Estimates for ideal, clean interfaces

| formula | theory | remark | W$_{sep}$ [J/m^2] |
|---|---|---|---|
| SrUO$_{4}$(01$\bar{1}$2) on ZrMo$_{2}$O$_{8}$(20$\bar{1}$) | estimated r2SCAN+rVV10 | - | 1.25 |
| Pm-3m LuMg(111) on P4/mmm FePt(100) | estimated r2SCAN+rVV10 | - | 4.17 |
| CaO$_{2}$(001) on tetragonal GeO$_{2}$(100) | estimated r2SCAN+rVV10 | - | 0.44 |
| YRh$_{2}$(110) on Ca$_{2}$Nb$_{2}$O$_{7}$(110) | estimated r2SCAN+rVV10 | this method failed a lab check: work of separation | 1.34 |
| P4/nmm PaAs2(001) on R-3m NaHoS2(10-14) | estimated r2SCAN+rVV10 | this method failed a lab check: work of separation | 1.06 |
| YScO$_{3}$(100) on CdP$_{2}$(100) | estimated r2SCAN+rVV10 | - | 0.91 |
| IrSi(010) on PtSe$_{2}$(0001) | estimated r2SCAN+rVV10 | - | 1.35 |
| YB$_{12}$(110) on HfO$_{2}$(010) (Pbca) | estimated r2SCAN+rVV10 | this method failed a lab check: work of separation | 2.7 |
| Cr$_{2}$AlC(0001) on Ir$_{2}$Si(100) | estimated r2SCAN+rVV10 | - | 5.13 |
| V$_{3}$Ge(110) on YPtSb(110) | estimated r2SCAN+rVV10 | this method failed a lab check: work of separation | 3.17 |
| Ir$_{2}$Si(100) on SiS$_{2}$(010) | estimated r2SCAN+rVV10 | this method failed a lab check: work of separation | 1.36 |
| Ti$_{3}$AlC$_{2}$(0001) on CoSi(100) | estimated r2SCAN+rVV10 | - | 4.52 |
| Cr$_{3}$Si(100) on CoSi$_{2}$(110) | estimated r2SCAN+rVV10 | - | 3.91 |
| Ti(10$\bar{1}$1) on NiMnSb(110) | estimated r2SCAN+rVV10 | - | 3.58 |
| CaMg$_{2}$Sb$_{2}$(0001) on KH(100) | estimated r2SCAN+rVV10 | - | 0.64 |
| Nb$_{6}$C$_{5}$(110) on Ta$_{2}$C(0001) | estimated r2SCAN+rVV10 | - | 4.48 |